Estimated by a model fitted to DFT

Task: estimate the surrogate r2SCAN+rVV10 result for TaN(10-10) (P-62m) grown on CuInSe<sub>2</sub>(103) (I-42d) (remark: this method failed a lab check: work of separation).
Answer: interfacial work of separation 2.54 J m-2

Task: estimate the surrogate r2SCAN+rVV10 result for Ta<sub>3</sub>Al<sub>2</sub>C(100) (P4<sub>1</sub>32) grown on SiO<sub>2</sub>(001) (I-42d) (remark: this method failed a lab check: work of separation).
Answer: interfacial work of separation 2.78 J m-2

Task: estimate the surrogate r2SCAN+rVV10 result for InPO<sub>4</sub>(011) (Cmcm) grown on ZnS(100) (F-43m).
Answer: interfacial work of separation 1.44 J m-2

Task: estimate the surrogate r2SCAN+rVV10 result for P63/mcm Ti5Si3(10-11) on P-3m1 CaMg2Bi2(10-11) (remark: this method failed a lab check: work of separation).
Answer: interfacial work of separation 1.59 J m-2

Q: What does surrogate r2SCAN+rVV10 give for Ia-3 Dy2O3(110) on Ia-3 Y2O3(110)?
A: The interfacial work of separation is 2.81 J m-2.

Q: What does surrogate r2SCAN+rVV10 give for P63/mmc ScTe(10-11) on Fm-3m Ag(100)?
A: The interfacial work of separation is 1.66 J m-2.

Q: What does surrogate r2SCAN+rVV10 give for WTe<sub>2</sub>(001) (Pmn2<sub>1</sub>) grown on Ni<sub>2</sub>Si(001) (Pnma)?
A: The interfacial work of separation is 1.04 J m-2.

Task: estimate the surrogate r2SCAN+rVV10 result for P-6m2 NbN(10-12) on Pm-3m TiIr3(110).
Answer: interfacial work of separation 5.36 J m-2

Q: What does surrogate r2SCAN+rVV10 give for Pt(110) (Fm-3m) grown on Pd<sub>4</sub>S(100) (P-42<sub>1</sub>c)?
A: The interfacial work of separation is 3.6 J m-2.

Task: estimate the surrogate r2SCAN+rVV10 result for BiInO<sub>3</sub>(010) (Pna2<sub>1</sub>) grown on MoSe<sub>2</sub>(0001) (P6<sub>3</sub>/mmc).
Answer: interfacial work of separation 0.39 J m-2

Q: What does surrogate r2SCAN+rVV10 give for Co<sub>2</sub>MnSn(100) (Fm-3m) grown on Hf(10-11) (P6<sub>3</sub>/mmc)?
A: The interfacial work of separation is 4.79 J m-2.

Task: estimate the surrogate r2SCAN+rVV10 result for cubic Rb2PtCl6(100) covered by orthorhombic AlGaN2(010) [wurtzite (10-10)].
Answer: interfacial work of separation 0.37 J m-2

Task: estimate the surrogate r2SCAN+rVV10 result for Ti<sub>5</sub>Al<sub>2</sub>C<sub>3</sub>(0001) (R-3m) grown on LaRh<sub>2</sub>(110) (Fd-3m).
Answer: interfacial work of separation 4.13 J m-2

Q: What does surrogate r2SCAN+rVV10 give for Fd-3m Si(100) on P4/nmm LaCuOS(001)?
A: The interfacial work of separation is 2.31 J m-2.

Q: What does surrogate r2SCAN+rVV10 give for Pm-3m ZrRu(100) on R-3m RbLaO2(0001) (remark: this method failed a lab check: work of separation)?
A: The interfacial work of separation is 0.52 J m-2.

Task: estimate the surrogate r2SCAN+rVV10 result for Si(100) (Fd-3m) grown on Cu<sub>2</sub>HgSiTe<sub>4</sub>(001) (I-42m).
Answer: interfacial work of separation 1.16 J m-2

Q: What does surrogate r2SCAN+rVV10 give for Mg(10-10) (P6<sub>3</sub>/mmc) grown on ZrGe(110) (Pnma)?
A: The interfacial work of separation is 1.58 J m-2.

Q: What does surrogate r2SCAN+rVV10 give for Fm-3m InTe(100) on P42/mnm TiO2(100) (remark: this method failed a lab check: work of separation)?
A: The interfacial work of separation is 0.53 J m-2.

Q: What does surrogate r2SCAN+rVV10 give for Rh(001) on top of B-terminated MgB<sub>2</sub>(0001) (remark: this method has passed no lab check, and failed one on pairs that react)?
A: The interfacial work of separation is 5.62 J m-2.

Task: estimate the surrogate r2SCAN+rVV10 result for GeTe(11-20) (R3m) grown on InTaO<sub>4</sub>(110) (P2/c).
Answer: interfacial work of separation 0.74 J m-2

Task: estimate the surrogate r2SCAN+rVV10 result for Co<sub>2</sub>MnAl(110) (Fm-3m) grown on V<sub>3</sub>B<sub>2</sub>(201) (P4/mbm).
Answer: interfacial work of separation 5.16 J m-2

Task: estimate the surrogate r2SCAN+rVV10 result for ErAs(100) (Fm-3m) grown on CuPN<sub>2</sub>(110) (I-42d) (remark: this method failed a lab check: work of separation).
Answer: interfacial work of separation 1.31 J m-2

Q: What does surrogate r2SCAN+rVV10 give for HgF<sub>2</sub>(111) (Fm-3m) grown on Bi<sub>2</sub>O<sub>2</sub>S(021) (Pnnm)?
A: The interfacial work of separation is 0.95 J m-2.

Task: estimate the surrogate r2SCAN+rVV10 result for Cmcm TaB(001) on Imma BaAg2(112).
Answer: interfacial work of separation 2.16 J m-2

Q: What does surrogate r2SCAN+rVV10 give for Ga(111) (Cmce) grown on Y<sub>2</sub>BiO<sub>2</sub>(101) (I4/mmm)?
A: The interfacial work of separation is 1.11 J m-2.

Task: estimate the surrogate r2SCAN+rVV10 result for PtSi(011) (Pnma) grown on YPt<sub>3</sub>(100) (Pm-3m).
Answer: interfacial work of separation 3.99 J m-2

Q: What does surrogate r2SCAN+rVV10 give for InNbO<sub>4</sub>(010) (P2/c) grown on Sr<sub>2</sub>B<sub>2</sub>O<sub>5</sub>(100) (P2<sub>1</sub>/c)?
A: The interfacial work of separation is 0.82 J m-2.

Task: estimate the surrogate r2SCAN+rVV10 result for Nb(110) on top of SrMoO<sub>4</sub>(112) (remark: this method failed a lab check: a work of adhesion's change between two substrates).
Answer: interfacial work of separation 1.7 J m-2

Q: What does surrogate r2SCAN+rVV10 give for ZrPtGe(101) (Pnma) grown on SrCaGe(001) (Pnma) (remark: this method failed a lab check: work of separation)?
A: The interfacial work of separation is 1.78 J m-2.

Q: What does surrogate r2SCAN+rVV10 give for pyrochlore Gd2Sn2O7(110) with a cubic Cs2PtCl6(110) overlayer?
A: The interfacial work of separation is 0.5 J m-2.

Task: estimate the surrogate r2SCAN+rVV10 result for Hf<sub>3</sub>AlN(010) (Cmcm) grown on Ni<sub>3</sub>Ge(111) (Pm-3m).
Answer: interfacial work of separation 4.45 J m-2

Q: What does surrogate r2SCAN+rVV10 give for WTe<sub>2</sub>(001) (Pmn2<sub>1</sub>) grown on BiVO<sub>4</sub>(110) (C2/c) (remark: this method failed a lab check: work of separation)?
A: The interfacial work of separation is 0.34 J m-2.